(20$\bar{2}$1)-oriented Dy$_{10}$Sn$_{3}$Sb$_{3}$ surface in P$\bar{6}$2m
functional: ML-r2SCAN
electron work function: 3.53 eV

Mg$_{3}$TiNi$_{3}$ in P4/mmm
functional: ML-r2SCAN
predicted E$_{gap}$: 0.00 eV

Ba$_{3}$Ra$_{4}$SrAg$_{8}$Se$_{8}$F$_{8}$ in P4mm
functional: ML-r2SCAN
shear modulus of elasticity: 23.8 GPa

Ta$_{7}$Po$_{12}$W in Cm
functional: ML-r2SCAN+D4
bulk modulus: 41.4 GPa

(331)-oriented ZrIrBi surface in F$\bar{4}$3m
functional: ML-r2SCAN
specific surface energy: 1.61 J m-2

CaBi$_{2}$ZrS$_{6}$ in C2
functional: ML-r2SCAN
clamped-ion permittivity ε$_{∞}$ computed with the r2SCAN functional: 8.4

Ca$_{11}$Al$_{14}$O$_{32}$ in C2, N dopant on an O site
functional: ML-HSE06
remark: further charges may be stable
(0/1-) defect level above the top of the valence band: 2.42 eV

P$\bar{4}$3m Cu$_{3}$NbSe$_{4}$(110) on top of I4/mmm K$_{2}$HgO$_{2}$(001)
functional: ML-r2SCAN+rVV10 with HSE06 band edges
VBO (Cu$_{3}$NbSe$_{4}$ relative to K$_{2}$HgO$_{2}$): 0.75 eV